Predictions of a model fitted to DFT.

We ran ML-r2SCAN on SrCuSn4 in P2_1/m and found that its sunlight absorbed by an opaque piece is 26.2 %. We ran ML-r2SCAN+rVV10 on Ba3Ag2Al4 in P6_3/mmc and found that its sunlight absorbed by an opaque piece is 46.6 %.